Surrogate-model predictions

| Compound | System | Theory | Migration barrier [eV] |
|---|---|---|---|
| monoclinic hafnium dioxide | interstitial carbon diffusion, charge state 0 | ML-HSE06 | 2.35 |